Surrogate-model predictions

Q: What does estimated r2SCAN+rVV10 give for a LaPb₃(111)/Ti₂InN(0001) stack?
A: The work of separation is 2.77 J/m².

Q: What does estimated r2SCAN+rVV10 give for an ErSb(100)/NaF(100) stack (remark: this method failed a lab check: work of separation)?
A: The work of separation is 0.38 J/m².